Values estimated by a neural network for materials that may not exist (not calculations)

With ML-DFT (r2SCAN), we obtain for cubic C₃₂SrV₃₁ [Pm3̄m] a ΔE_f of -0.42 eV/atom. With ML-r²SCAN+rVV10, we obtain for Fr4TiSe4 [I-42m] a direction-averaged phonon thermal conductivity of the isotopically pure crystal at 300 K from the Boltzmann transport equation with r2SCAN of 0.314 W/(m·K). With ML-r²SCAN+rVV10, we obtain for La6Sb3As2Se [C2/m] an ω_p of 2.72 eV. With ML-r²SCAN+rVV10 with HSE06 band edges, we obtain for a GaN (110) [F4̄3m]/ZnGa₂O₄ (100) [Fd3̄m] junction a barrier height for holes going from GaN to ZnGa₂O₄ of 1.72 eV. Calculations on β-Al0.25In0.5Ga1.25O3/β-Ga2O3 on β-AlGaO3(010) with an ML model of a dielectric-dependent hybrid + spin-orbit coupling (remark: this method failed a lab check) yield a barrier height for holes going from β-Al₀.₂₅In₀.₅Ga₁.₂₅O₃ to β-Ga₂O₃ of 0.23 eV. With ML-HSE06 with spin-orbit coupling where it matters, averaged at 300 K, over all directions, we obtain for monoclinic Rb₂S₃TeVZn [Cm] a HSE06 mean hole effective mass m_h* of 2.50 m₀. With ML-DFT (r2SCAN), we obtain for ZrNbZnGa3 [Pmmn] a predicted E_g of 0.00 eV. Calculations on largely disordered PdY on amorphous ZrO2 with ML-DFT (r2SCAN) (remark: a learned potential made the glass; this method failed a lab check) yield an effective workfunction Φ_eff of 3.51 eV. Calculations on tetragonal Ga₂HfTa₂ [P4/mbm] with ML-DFT (r2SCAN) yield a predicted E_g of 0.00 eV. Calculations on Zn15Ni4Mo [P-6m2] with ML-DFT (r2SCAN) yield a G of 46.4 GPa. With ML-DFT (r2SCAN), we obtain for the (100) surface of Gd2ThGeO4N2 [Cmc21] an ionisation energy of 4.31 eV. With ML-r²SCAN+U, we obtain for tetragonal CaMn₆O₁₂Si [I4₁/acd] an effective mass of a hole (m*_h) of 4.0 m₀. With ML-DFT (r2SCAN), we obtain for Ca2Fe2TaN5 [C2] (at 300 K) a lattice thermal conductivity κ_l in the absence of isotopic disorder of 4.4 W/(m·K). Calculations on a film of amorphous Nb₀.₉Sm₀.₁O₁.₇₅N₀.₄₄ on GaN with ML-r²SCAN with hybrid band edges (remark: a learned potential made the glass; this method failed a lab check; 4f levels left out) yield a conduction-band offset ΔE_c (Nb₀.₉Sm₀.₁O₁.₇₅N₀.₄₄ relative to GaN) of 0.41 eV. Calculations on PbHfS3 [R3c] with ML-r²SCAN+rVV10 yield a bulk elastic modulus of 70 GPa. With ML-DFT (r2SCAN), we obtain for the rhombohedral BiLiS₂ (101̄0) surface [R3̄] (from the bulk band edges) an ionisation energy of 5.31 eV.